| formula | space group | method | m$_{e}$* in the ab plane [m_0] |
|---|---|---|---|
| rhombohedral SrNi$_{3}$Ge$_{4}$O$_{12}$ | R32, no. 155 | ML-r2SCAN+U | 0.4 |